These calculated values have been blurred a little, so none is exact

| Compound | Case | Functional | Remark | Activation energy for migration (in all three dimensions) [eV] |
|---|---|---|---|---|
| Si | diffusing Ru interstitials in charge state 0, diamond-cubic, unpaired electrons: 2 | approximate r2SCAN | By the program's test, r2SCAN's top is a crossing of two electronic states, and not a smooth saddle | 1.44 |